Task: estimate the ML-r2SCAN+rVV10 result for TlYGeCl6 (P312).
Answer: electron effective mass 1.75 electron masses

Q: What does ML-r²SCAN give for Hg2BiNaO4 (I-4m2)?
A: The electron effective mass is 0.42 electron masses.

Task: estimate the ML-r2SCAN+rVV10 result for ZrTeSe4 (P2/m).
Answer: electron effective mass 0.37 electron masses

Task: estimate the ML-r2SCAN+rVV10 result for AgCs2Br3Cl (Amm2).
Answer: electron effective mass 4.9 electron masses

Q: What does ML-r2SCAN+rVV10 give for CH3Cl3Te (P21/c)?
A: The electron effective mass is 1.34 electron masses.

Q: What does ML-r2SCAN+rVV10 give for Cs2AgSb (Cmcm)?
A: The electron effective mass is 0.42 electron masses.

Q: What does ML-r2SCAN+rVV10 give for Rb4K10Cs6O5F10 (Imm2)?
A: The electron effective mass is 0.50 electron masses.

Q: What does ML-r2SCAN+rVV10 give for BeKRbCl4 (P21/m)?
A: The electron effective mass is 0.44 electron masses.

Task: estimate the ML-r2SCAN+rVV10 result for SnY4Ba3Se8S2 (Cmcm).
Answer: electron effective mass 0.60 electron masses

Q: What does ML-r²SCAN give for Cu2MgLi2Si2Se5S2 (Pc)?
A: The electron effective mass is 0.40 electron masses.

Task: estimate the ML-r²SCAN result for PtCu3KO6 (Cmc21).
Answer: electron effective mass 4.0 electron masses

Task: estimate the ML-r2SCAN+rVV10 result for Hg3Tl3Cs2FrBr12 (P21/m).
Answer: electron effective mass 0.80 electron masses